Surrogate-model predictions (not calculations).

Within ML-r2SCAN+rVV10 shifted to the HSE06 gap, Ra9As4S15 (R3m) is found to have a birefringence (λ = 589 nm) of 0.051.
Within ML-r2SCAN shifted to the HSE06 gap, PtSrP$_2$O$_7$ (Imma, No. 74) is found to have a birefringence (λ = 589 nm) of 0.091.
In$_3$AgSb$_2$S$_2$ (P$\bar{4}$m2, No. 115) was studied in an ML model of an independent-particle absorption spectrum (r2SCAN, shifted to HSE06's gap), where its birefringence (λ = 589 nm) equals 0.225.
Within ML-r2SCAN shifted to the HSE06 gap, Zn$_2$SiS$_2$ (Cm, No. 8) is found to have a birefringence (λ = 589 nm) of 0.173.
CaZnCl$_4$ (P$\bar{1}$, No. 2) was studied in ML-r2SCAN+U shifted to the HSE06 gap, where its birefringence (λ = 589 nm) equals 0.037.
Cu$_2$BiLaO$_2$Te$_2$ (P4mm, No. 99) was studied in ML-r2SCAN shifted to the HSE06 gap, where its birefringence (λ = 589 nm) equals 0.27.
CoZrF6 (R-3) was studied in ML-r2SCAN+U shifted to the HSE06 gap, where its birefringence (λ = 589 nm) equals 0.0037.
In$_2$Ca$_3$P$_4$ (Pnnm, No. 58) was studied in ML-r2SCAN+rVV10 shifted to the HSE06 gap, where its birefringence (λ = 589 nm) equals 0.191.
ZrRaBaO$_4$ (P2$_1$, No. 4) was studied in ML-r2SCAN shifted to the HSE06 gap, where its birefringence (λ = 589 nm) equals 0.029.
TaRb$_3$S$_4$ (Pnma, No. 62) was studied in ML-r2SCAN+rVV10 shifted to the HSE06 gap, where its birefringence (λ = 589 nm) equals 0.0180.
Na6Nb5SbF36 (P1) was studied in ML-r2SCAN shifted to the HSE06 gap, where its birefringence (λ = 589 nm) equals 0.0106.
Pa$_3$Na$_3$Rb$_2$KCl$_{18}$ (P$\bar{1}$, No. 2) was studied in ML-r2SCAN+rVV10 shifted to the HSE06 gap, where its birefringence (λ = 589 nm) equals 0.031.